ML estimates for possibly hypothetical materials (not calculations).

[ML-r2SCAN meta-GGA] monoclinic Ni3Cr4C5 (space group C2/m): stiffness matrix element C13 = 132 GPa
[ML-r²SCAN shifted to the HSE06 gap] CaGeP2 (space group I-42d): birefringence Δn at long wavelengths = 0.183
[ML-r2SCAN meta-GGA] rhombohedral Pt2NiTm (space group R-3m): lowest Drude plasma frequency = 2.83 eV
[ML-r²SCAN+U] orthorhombic Co2BiAgF8 (space group Cmmm): magnetisation μ0M = 0.009 T
[ML-r²SCAN+rVV10] monoclinic GaTlPuLaTe4 (space group P2/m): cohesive energy (E_coh) = 3.97 eV per atom
[ML-r²SCAN+U] triclinic V2MnO6 (space group P-1): maximum local moment m_max = 4.0 μB
[ML-r²SCAN+rVV10] Ba2MnAs2 (space group Ibam), at 300 K: lattice thermal conductivity = 1.91 W/(m K)
[ML-r2SCAN meta-GGA] Ba5Ga4 (space group C2/m): stiffness matrix element C13 = 13 GPa